Task: estimate the ML-DFT-r2SCAN result for a dilute Mn impurity in Nb.
Answer: heat of solution from its element 0.19 eV

Q: What does ML-DFT-r2SCAN give for orthorhombic Y2Co3Ga4 (Fmmm, no. 69)?
A: The plasma frequency is 3.00 eV.

Task: estimate the ML-r²SCAN with HSE06 band edges result for copper-site erbium in orthorhombic CuBSe2 (Pna2_1, no. 33) (remark: further charges may be stable; 4f levels left out).
Answer: transition level above valence band (+1/0) 1.42 eV

Q: What does ML-r²SCAN+rVV10 give for triclinic C22H30FeO4 (P-1, no. 2)?
A: The shear modulus is 6.0 GPa.

Q: What does ML-DFT-r2SCAN give for Sr2AlSbO6 (Fm-3m)?
A: The shear modulus is 121 GPa.

Task: estimate the ML-DFT-r2SCAN result for triclinic GdGe17Hf6O47F (P1, no. 1).
Answer: bulk modulus 72 GPa

Task: estimate the ML-DFT-r2SCAN result for orthorhombic Zr6Mn27InGa2 (Pbam, no. 55).
Answer: shear modulus 63 GPa

Task: estimate the ML-DFT-HSE06 result for amorphous Pd58Ge20Y18Ti4 oxide (remark: a learned potential made the glass).
Answer: estimated gap with tail states 3.63 eV

Q: What does ML-DFT-HSE06 give for monoclinic Ra2TiO4 (P2_1/c, no. 14)?
A: The shear modulus is 28.7 GPa.

Task: estimate the ML-RPBE result for the (0001) surface of Rb2YbMgSb2 (P-3).
Answer: adsorption energy of H by RPBE 0.11 eV

Q: What does ML-DFT-HSE06 give for rhombohedral Ba3Ge3Te3As14P (R3m, no. 160)?
A: The estimated band gap is 0.00 eV.

Q: What does ML-r²SCAN+rVV10 give for Pnma Ni2Si(001) on P63mc InN(10-10) (remark: this method failed a lab check)?
A: The work of separation is 2.82 J/m².

Q: What does ML-DFT-r2SCAN give for LiCuGa2Se4 (I-4)?
A: The static dielectric constant is 9.6.

Task: estimate the ML-DFT-r2SCAN result for a dilute Si solute in Mn (P63/mmc).
Answer: heat of solution from its element -0.80 eV

Q: What does ML-r²SCAN with HSE06 band edges give for hydrogen at an interstitial site in trigonal Cu2GaAlO4 (P-3m1, no. 164) (remark: further charges may be stable)?
A: The transition level above valence band (+1/0) is 0.99 eV.

Q: What does ML-DFT-r2SCAN give for the (211) surface of cubic Ca2Si10Au13Se3 (Fd-3m, no. 227)?
A: The work function is 4.64 eV.